Surrogate-model predictions

At the ML-predicted r²SCAN+rVV10 level, P4/nmm InBi(001) on P63/m Ti3Se4(10-10) shows a work of interfacial separation of 0.82 J m-2. According to ML-predicted r²SCAN+rVV10, Pm-3n Nb3Te(100) on Pm-3m MgPd(110) has a work of interfacial separation of 2.37 J m-2.